Calculated results with some random noise added

[approximate hybrid DFT (HSE06)] m-hafnium dioxide, Mg atom occupying a Hf lattice site (remark: the host may rearrange around Mg_Hf(+1)): (+/0) CTL above the VBM = 0.53 eV
[approximate hybrid DFT (HSE06)] alpha-aluminium oxide (R-3c), C atom occupying an O lattice site complexed with a Ga atom occupying an Al lattice site: (-/2-) CTL above the VBM = 5.04 eV